Surrogate-model predictions

surrogate r2SCAN run on CdTe (F-43m), vacancy-mediated S diffusion, zinc-blende, on Te's site, paired with a vacancy of Te, charge 0 finished: long-range migration barrier = 1.57 eV
ML-estimated HSE06 run on C, Mo_int^+2, diamond-cubic finished: activation energy for migration = 3.45 eV
ML-HSE06 run on litharge-type SnO, Pd atom at an interstitial site [0] finished: long-range migration barrier = 0.6 eV
ML-r2SCAN run on Mo (Im-3m), Se hopping via vacancies, bcc, on Mo's site, paired with a vacancy of Mo finished: energy barrier for diffusion (excluding formation) = 1.61 eV
estimated HSE06 run on GeO2, I on the O site paired with a O vacancy in charge state +1, α-quartz finished: hopping barrier for long-range diffusion = 3.76 eV
surrogate r2SCAN run on Si3N4 (P63/m), B migration by the interstitial mechanism, β-phase, charge +3 finished: energy barrier for diffusion (excluding formation) = 0.71 eV
surrogate r2SCAN run on Ni (Fm-3m), Y_Ni-V_Ni pair, fcc finished: migration barrier = 1.53 eV
ML-predicted hybrid DFT (HSE06) run on lithium metatantalate (R3c), interstitial vanadium diffusion, rhombohedral, 2+ charge state finished: migration barrier = 2.38 eV
surrogate r2SCAN run on HfSiO4, C_O–V_O pair in the +2 charge state, zircon-type finished: diffusion barrier = 2.3 eV
surrogate HSE06 run on La2O3 (P-3m1), 0 state of interstitially diffusing S, hexagonal finished: activation energy for migration = 0.95 eV
ML-predicted r2SCAN run on GaP (F-43m), C migration by the interstitial mechanism, zinc-blende, charge -2 finished: rate-limiting migration barrier = 1.13 eV
ML-estimated HSE06 run on InP (F-43m), migration of interstitial Bi, zinc-blende, charge +1 finished: migration barrier = 1 eV
surrogate HSE06 run on SiC, +3 state of mobile interstitial Ti, 4H finished: migration barrier = 2.72 eV
ML-predicted r2SCAN run on Cu2O, Ca on interstitial sites in the +2 charge state, cuprite finished: migration energy = 0.3 eV
estimated HSE06 run on zinc-blende ZnS, diffusing Sn interstitials in the 0 charge state finished: kinetic barrier to long-range diffusion = 0.82 eV
estimated HSE06 run on Y2O3 (Ia-3), interstitial Sc atoms, q = +1, bixbyite finished: migration energy = 1.65 eV
ML-HSE06 run on AlN (P63mc), interstitial nickel diffusion, wurtzite, charge +1 finished: migration energy = 1.03 eV
ML-predicted r2SCAN run on In2O3, W_In–V_In complex in the 0 charge state, bixbyite finished: rate-limiting migration barrier = 3.09 eV
ML-HSE06 run on ZnTe (F-43m), As migration by the interstitial mechanism, zinc-blende, charge +3 finished: long-range migration barrier = 1.14 eV
surrogate HSE06 run on MgO (Fm-3m), Ga interstitial [-1], rock-salt finished: migration barrier = 0.91 eV
ML-HSE06 run on ZnO (P63mc), In in interstitial configuration in charge state +1, wurtzite finished: migration barrier = 0.85 eV
ML-predicted r2SCAN run on zinc-blende GaAs, substitutional S on the As sublattice diffusing with a As vacancy with charge 0 finished: migration energy = 2.56 eV
ML-predicted HSE06 run on zinc-blende BAs, mobile interstitial Sb in charge state +1 finished: hopping barrier for long-range diffusion = 1.83 eV
estimated r2SCAN run on Rh (Fm-3m), Ag migration by the vacancy mechanism, fcc, on Rh's site, paired with a vacancy of Rh finished: kinetic barrier to long-range diffusion = 1.81 eV
surrogate r2SCAN run on ZrO2 (P42/nmc), Ta_Zr bound to a nearest-neighbour Zr vacancy in charge state -3, tetragonal finished: long-range migration barrier = 3.41 eV
ML-estimated HSE06 run on HfZrO4, Cr(i), q = +3, ordered ferroelectric finished: rate-limiting migration barrier = 2.71 eV
estimated HSE06 run on SiGe, ordered as zinc blende (the real alloy is random), interstitial Pd [+2] finished: migration barrier = 0.71 eV
ML-estimated r2SCAN run on HfO2, vacancy-assisted C on O sites (with V_O) in the -2 charge state, monoclinic finished: migration barrier = 3.25 eV
ML-estimated r2SCAN run on C54 TiSi2, Se_Si–V_Si pair finished: energy barrier for diffusion (excluding formation) = 1.05 eV
ML-r2SCAN run on ZrN (Fm-3m), S migration by the vacancy mechanism, rock-salt, on Zr's site, paired with a vacancy of Zr finished: rate-limiting migration barrier = 3.37 eV
estimated r2SCAN run on GaSb (F-43m), Re_Ga with a neighbouring V_Ga, q = -2, zinc-blende finished: migration energy = 1.84 eV